crystal & functional & specific interfacial energy [J/m^2] \\
\hline
RhIn contact to diamond(111) & ML-r²SCAN & 3.91 \\
Ru$_2$B$_3$ contact to silicon(110) & ML-r²SCAN & 0.81 \\
dimolybdenum boride contact to H-terminated diamond(001) & ML-r²SCAN & 3.28 \\
VIr contact to H-terminated diamond(001) & ML-r²SCAN & 2.97 \\